1. interface of InxAl1−xSb (x = 0.375) with InxAl1−xSb (x = 0.875), pseudomorphic on In0.5625Al0.4375Sb(001): ML-HSE06+SOC (remark: this method failed a lab check) valence band offset E_v(In0.375Al0.625Sb) − E_v(In0.875Al0.125Sb) -0.25 eV
2. interface of In0.625Ga0.375As0.5625Sb0.4375 with In0.4375Al0.5625As0.5625Sb0.4375, pseudomorphic on In0.625Al0.375As(001): ML-HSE06+SOC (remark: this method failed a lab check) valence band offset E_v(In0.625Ga0.375As0.5625Sb0.4375) − E_v(In0.4375Al0.5625As0.5625Sb0.4375) 0.31 eV